Surrogate-model predictions

surrogate hybrid DFT (HSE06) gives interstitial C next to interstitial Li in diamond cubic Si (Fd-3m) a pair binding energy (positive means attraction) for Cᵢ⁰ + Liᵢ¹⁺ ⇌ (Cᵢ-Liᵢ)¹⁺ of 0.71 eV.
ML-predicted hybrid DFT (HSE06) gives a pair made of Cu in an interstitial position and a substitutional As impurity in diamond-cubic Ge (Fd3̄m, no. 227) a pair binding energy (positive means attraction) for neutral defects of 0.1 eV.